Estimates, from a fitted model

For each compound: ML-estimated resistivity ρ [μΩ cm]; ML-estimated volume per atom [Å³]; ML-estimated formation energy [eV/atom]; ML-estimated Debye temperature [K]; ML-estimated thermal conductivity [W/(m K)]
Na2N (P-31m), 62 17.8 -0.07 360 4.4
TbNi9Ge4, 88 13.0 -0.43 350 10
SrNiAu4, 19.5 19.2 -0.34 210 39
Ir4Mo, 18.3 14.3 -0.21 410 46
LaSn3K, 56 32 -0.56 180 14
Fe4Ir2S, 131 13.1 -0.19 310 9
Zr2CS0.2O0.8 (P63/mmc), 42.7 13.2 -1.98 590 25
Nb0.5V0.5B, 19.7 10.3 -0.83 840 72
Nb4.62Ta0.15Bi4, 223 23 -0.07 210 3.7
Ni9S8 (Fm-3m), 62 14.0 -0.49 390 18
ZrSc3B2, 55 17.2 -0.58 450 22
NdB2Rh2N, 77 12.5 -0.82 380 16
V4Ir2O, 249 12.6 -0.91 380 6.0
CaCu2P2, 42.0 15.9 -0.68 360 19
DyAs0.91S1.09, 147 20 -1.72 320 2.5
ZrC0.9212N0.0188, 48.0 13.2 -1.08 710 34